{"compound": "Ge6H3TlN2O6", "space_group": "P-1", "method": "ML-r2SCAN+rVV10", "effective mass of electrons [m₀]": 1.38}
{"compound": "AgTaO3", "space_group": "Pm-3m", "method": "ML-HSE06", "predicted electronic band gap [eV]": 3.31}